Machine-learning estimates

Q: What does ML-r2SCAN with HSE06 band edges give for interstitial As in NaAsTe in R-3 (remark: further charges may be stable)?
A: The (0/-1) charge transition level above the VBM is 0.9 eV.

Q: What does ML-HSE give for a Ni atom occupying an O lattice site in BaPb$_{2}$(BO$_{3}$)$_{2}$ in C2/m (remark: further charges may be stable)?
A: The (0/-1) charge transition level above the VBM is 2.8 eV.

Task: estimate the ML-DD-RSH-CAM result for Te on Se's site in Sr2SiSe4 in Pnma (remark: further charges may be stable).
Answer: (0/-1) charge transition level above the VBM 3.9 eV

Task: estimate the ML-HSE result for a Mo-on-Rb antisite in RbInMo$_{2}$O$_{8}$ in Pnma (remark: further charges may be stable).
Answer: (0/-1) charge transition level above the VBM 4.7 eV

Task: estimate the ML-r2SCAN with HSE06 band edges result for a Ca-on-In antisite in Ca$_{2}$InPN$_{4}$ in Pmn2$_{1}$ (remark: further charges may be stable).
Answer: (0/-1) charge transition level above the VBM 0.6 eV

Task: estimate the ML-DD-RSH-CAM result for a Mg atom occupying a Ca lattice site in Ca$_{2}$V$_{2}$O$_{7}$ in C2/m (remark: further charges may be stable).
Answer: (0/-1) charge transition level above the VBM 5.7 eV

Q: What does ML-DD-RSH-CAM give for a S monovacancy in AgInTeS in Cc (remark: further charges may be stable)?
A: The (0/-1) charge transition level above the VBM is 1.3 eV.

Q: What does ML-HSE give for a F atom occupying an O lattice site in Ca$_{2}$TiSnSi$_{2}$O$_{10}$ in P$\bar{1}$ (remark: further charges may be stable)?
A: The (0/-1) charge transition level above the VBM is 4.7 eV.

Q: What does ML-HSE give for a H monovacancy in Zn$_{6}$H$_{3}$S$_{2}$I$_{3}$O in Pnma (remark: further charges may be stable)?
A: The (0/-1) charge transition level above the VBM is 2.3 eV.

Q: What does ML-HSE give for a H monovacancy in C$_{14}$H$_{13}$As$_{5}$Se$_{5}$ in P$\bar{1}$ (remark: further charges may be stable)?
A: The (0/-1) charge transition level above the VBM is 1.4 eV.

Q: What does ML-r2SCAN with HSE06 band edges give for a Li atom occupying a Zn lattice site in ZnMo$_{2}$O$_{7}$ in P2$_{1}$ (remark: further charges may be stable)?
A: The (0/-1) charge transition level above the VBM is 1.4 eV.

Q: What does ML-r2SCAN with HSE06 band edges give for a S atom occupying a F lattice site in LiAsF$_{6}$ in R$\bar{3}$ (remark: further charges may be stable)?
A: The (0/-1) charge transition level above the VBM is 6.1 eV.

Task: estimate the ML-HSE result for Ir on Mg's site in SrMg3GeN4 in P-1 (remark: further charges may be stable).
Answer: (0/-1) charge transition level above the VBM 2.3 eV

Q: What does ML-r2SCAN+rVV10 with HSE06 band edges give for interstitial Se in BaB2Se4 in Cccm (remark: further charges may be stable)?
A: The (0/-1) charge transition level above the VBM is 2.2 eV.

Task: estimate the ML-r2SCAN with HSE06 band edges result for a N atom occupying an O lattice site in In(SeO$_{3}$)(OH) in P$\bar{1}$ (remark: further charges may be stable).
Answer: (0/-1) charge transition level above the VBM 2.3 eV

Q: What does ML-r2SCAN with HSE06 band edges give for a Li atom occupying a Ca lattice site in Ca$_{5}$Ge$_{2}$N$_{6}$ in C2/m (remark: further charges may be stable)?
A: The (0/-1) charge transition level above the VBM is 0.5 eV.